# Surrogate-model predictions for real and hypothetical materials

According to ML-r2SCAN+U, FeNF2 in C2/m, No. 12 (at T = 300 K) has a κ_lat without phonon-isotope scattering of 3.4 W/mK.
At the ML-r²SCAN level, CrBi6Ge2Se14 in P1, No. 1 (at T = 300 K) shows a κ_lat without phonon-isotope scattering of 0.60 W/mK.
According to ML-r²SCAN, mercuric tungstate in C2/c, No. 15 (at T = 300 K) has a κ_lat without phonon-isotope scattering of 3.3 W/mK.
At the ML-r2SCAN+rVV10 level, Sm2ZrP2PbS10 in Cc, No. 9 (temperature: 300) shows a directionally averaged lattice thermal conductivity κl at 300 K for a monoisotopic composition (Peierls–Boltzmann equation, r2SCAN) of 0.68 W/mK.
According to ML-r²SCAN, Cu2TiO4 in P-1 (at 300 K) has a κ_lat without phonon-isotope scattering of 6.8 W/mK.
At the ML-r²SCAN level, Ca3LaB3O9 in R-3, No. 148 (temperature: 300) shows a directionally averaged lattice thermal conductivity κl at 300 K for a monoisotopic composition (Peierls–Boltzmann equation, r2SCAN) of 1.11 W/mK.
At the ML-r²SCAN level, AlMgB24C4 in Imm2, No. 44 (temperature: 300) shows a directionally averaged lattice thermal conductivity κl at 300 K for a monoisotopic composition (Peierls–Boltzmann equation, r2SCAN) of 24.3 W/mK.
At the ML-r²SCAN level, RaPb2TeSe2 in P-3m1 (at 300 K) shows a κ_lat without phonon-isotope scattering of 0.82 W/mK.
According to ML-r²SCAN, Al3Na4Ge3O12Br sodalite (at T = 300 K) has a κ_lat without phonon-isotope scattering of 3.9 W/mK.
At the ML-r²SCAN level, β-NaFeO2-type magnesium tin nitride shows a directionally averaged lattice thermal conductivity κl at 300 K for a monoisotopic composition (Peierls–Boltzmann equation, r2SCAN) of 51 W/mK.
According to ML-r2SCAN+rVV10, Sr3MgSe4 in P-1, No. 2 has a directionally averaged lattice thermal conductivity κl at 300 K for a monoisotopic composition (Peierls–Boltzmann equation, r2SCAN) of 2.60 W/mK.
According to ML-r²SCAN, CdAg2GeTe2S2 in C2, No. 5 has a directionally averaged lattice thermal conductivity κl at 300 K for a monoisotopic composition (Peierls–Boltzmann equation, r2SCAN) of 0.57 W/mK.
At the ML-r²SCAN level, Na3Fe2S4 in Pnma shows a directionally averaged lattice thermal conductivity κl at 300 K for a monoisotopic composition (Peierls–Boltzmann equation, r2SCAN) of 1.14 W/mK.
According to ML-r2SCAN+rVV10, RbAgUTe3 in Cmcm (at 300 K) has a κ_lat without phonon-isotope scattering of 1.15 W/mK.
At the ML-r²SCAN level, ordered Zr2Al0.75In0.25BiPd2 in C2221, No. 20 (at T = 300 K) shows a κ_lat without phonon-isotope scattering of 5.1 W/mK.
At the ML-r²SCAN level, AgNdO2 in R-3m (at 300 K) shows a κ_lat without phonon-isotope scattering of 10.9 W/mK.